Machine-learning estimates, not calculations

1. P6/mmm YCu5(10-10) on Pnma Sr2Ge(001): estimated r2SCAN+rVV10 (remark: this method failed a lab check: work of separation) separation work 1.64 J/m^2
2. Pnnm NiSb2(010) on P3221 SiO2(10-10): estimated r2SCAN+rVV10 (remark: this method failed a lab check: work of separation) separation work 1.58 J/m^2
3. CsCl-type NdCd(100) grown on orthorhombic CaH2(011): estimated r2SCAN+rVV10 (remark: this method failed a lab check: work of separation) separation work 1.27 J/m^2
4. hexagonal MoN(11-20) grown on fcc Ac(110): estimated r2SCAN+rVV10 separation work 2.35 J/m^2
5. orthorhombic InS(100) grown on tetragonal BaCu2O2(001): estimated r2SCAN+rVV10 separation work 1.02 J/m^2
6. P-6m2 WN(10-10) on Fm-3m Cu(100): estimated r2SCAN+rVV10 separation work 2.01 J/m^2
7. I4/mcm Ta2Ni(101) on Cmcm ScGe(001): estimated r2SCAN+rVV10 separation work 3.4 J/m^2
8. B2 ErMg(100) grown on monoclinic Ga2Se3(010): estimated r2SCAN+rVV10 (remark: this method failed a lab check: work of separation) separation work 2.54 J/m^2